Machine-learning estimates for real and hypothetical materials (not simulated directly)

Calculations on the (31-5) surface of Ca10Sb2O7 [C2/m] with ML-r2SCAN yield a surface energy of 0.74 J/m2.
With ML-r2SCAN, we obtain for Sc5NbMo2O16 [P2/c, no. 13] (temperature: 300) a mean κ_lat at 300 K with no phonon–isotope scattering (r2SCAN phonon BTE) of 3.4 W/m-K.
With ML-r2SCAN+rVV10, we obtain for C15H19NO2 [P-1] an effective mass of a hole (m*h) of 10.7 mₑ.
With ML-r2SCAN+rVV10, we obtain for Fm-3m Na2S(111) on top of Pnma BaCO3(101) (remark: this method failed a lab check) a separation work of 0.52 J/m2.
With ML-r2SCAN, we obtain for one titanium and one phosphorus atom with their lattice sites swapped in Ti5Nb5P6 [Amm2, no. 38] (charge: 0) a ΔE for site exchange of a nearby atom pair of 2.96 eV.
Calculations on ZnAl2O4(001) (spinel structure) with a CoAl(110) overlayer with ML-r2SCAN+rVV10 with HSE06 band edges yield an n-type Schottky barrier height of 2.46 eV.
Calculations on the Si(001)–ZrZn2 interface, with segregated Au with ML-r2SCAN yield a specific interface energy γi of 0.31 J/m2.
With ML-r2SCAN with HSE06 band edges, we obtain for a tantalum-site vacancy in Ca4ThTa2S3O20 [C2/c, no. 15] (under the most favorable growth conditions for the defect) (remark: further charges may be stable) a midgap formation energy of 4.50 eV.
With ML-r2SCAN+rVV10, we obtain for MgAu3 [Pmmn, no. 59] an E_f of -0.40 eV atom⁻¹.
Calculations on Zr3Cu2 [I4/mmm] with ML-r2SCAN yield a ħω_p of 3.71 eV.
Calculations on Sc3Sb3I6O7 [C2/m, no. 12] with ML-r2SCAN+rVV10 yield an average electron effective mass of 0.65 mₑ.
With ML-r2SCAN, we obtain for the (10-11) facet of ScNiCu2 [R-3m, no. 166] an adsorption energy of OH calculated with the r²SCAN functional of -1.95 eV.
With ML-r2SCAN with HSE06 band edges, we obtain for a sulfur antisite on the arsenic site in BaAsS2 [P2_1/c, no. 14] (remark: further charges may be stable) an acceptor ionization energy (0/-1) of 0.90 eV.
With ML-r2SCAN with HSE06 band edges, we obtain for an aluminum interstitial in CuAlSe2 [I-42d, no. 122] (under the most favorable growth conditions for the defect) (remark: further charges may be stable) a midgap formation energy of 4.00 eV.
With ML-r2SCAN, we obtain for Cu2HfIn [P6_3/mmc, no. 194] a ħω_p of 3.85 eV.
With ML-r2SCAN+rVV10 with HSE06 band edges, we obtain for BN(0001) (layered boron nitride structure) with a Nb(110) overlayer an n-type Schottky barrier height of 2.60 eV.
Calculations on zinc in aluminum at 550 K with ML-r2SCAN yield a segregation free energy at grain boundaries (ΔF_seg) of -0.16 eV.
With ML-r2SCAN, we obtain for Rh4CuZn5 [P4/m, no. 83] a bulk modulus K of 185 GPa.
Calculations on NaUF5 [I4_1/a, no. 88] with ML-HSE06 yield an estimated bandgap energy of 3.58 eV.
With ML-r2SCAN+rVV10, we obtain for Ta2O5(110) (B-type pentoxide structure) with an Au(001) overlayer (remark: this method failed a lab check) an ideal work of separation (W_sep) of 0.78 J/m2.
With ML-r2SCAN, we obtain for Ag2HgSiSe2S2 [Pmn2_1, no. 31] an E_f of -0.36 eV atom⁻¹.
With ML-r2SCAN, we obtain for one gallium and one strontium atom with their lattice sites swapped in YSrGa [P-62m, no. 189] (charge: 0) a ΔE for site exchange of a nearby atom pair of 2.79 eV.
Calculations on the Cd2SeTe(001)–Hf3Rh5 interface with ML-r2SCAN with HSE06 band edges (remark: this method failed a lab check) yield an n-type Schottky barrier height of 0.03 eV.
With ML-r2SCAN+rVV10, we obtain for R-3m Ba2NF(0001) on top of Pnma SrCaSi(001) (remark: this method failed a lab check) a separation work of 0.89 J/m2.
Calculations on RbSrEuCl5 [C2/m, no. 12] with ML-r2SCAN+rVV10 yield an average electron effective mass of 0.56 mₑ.
With ML-r2SCAN, we obtain for a neutral silicon-site vacancy in CaMgSi [Pnma, no. 62] (Si-rich) a defect formation enthalpy ΔHf of 2.60 eV.
Calculations on Al0.1875Ga0.8125N/In0.375Al0.5Ga0.125N on Al0.5Ga0.5N(10−10) with ML-HSE06 + SOC (remark: this method failed a lab check) yield a conduction band lineup (In0.375Al0.5Ga0.125N measured from Al0.1875Ga0.8125N) of -0.73 eV.
With ML-r2SCAN, we obtain for the (-1 1 2) facet of Ba5Al [P1, no. 1] a surface energy of 0.34 J/m2.
Calculations on the ZnxCd1−xSe (x = 0.5625)/MgSe heterojunction on a (001) MgSe substrate with ML-HSE06 + SOC (remark: this method failed a lab check) yield a valence band lineup (Zn0.5625Cd0.4375Se measured from MgSe) of 0.89 eV.
With ML-r2SCAN+U, we obtain for CdNiSnO4 [Imma, no. 74] an effective mass of a hole (m*h) of 2.22 mₑ.
Calculations on SrCdMnCl6 [P-31c, no. 163] with ML-r2SCAN+U+rVV10 yield an E_f of -1.94 eV atom⁻¹.
Calculations on the (110) surface of LaOsSi3 [I4mm] with ML-r2SCAN yield a work function φ of 4.02 eV.